Within ML-r2SCAN+rVV10, a film of rhombohedral NaYS2 (10-14) on tetragonal Ba2ZnN2 (001) (remark: this method failed a lab check) is found to have a W_sep of 1.14 J/m2.